Machine-learning estimates, not calculations

formula	space group	system	theory	pair binding energy ((N_{O}–vanadium_{i})^•• from N_{O}′ + vanadium_{i}^•••, positive = bound) [eV]
monoclinic hafnium oxide	No. 14	complex formed by a N-on-O substitution and a vanadium interstitial defect	ML-estimated HSE06	1.63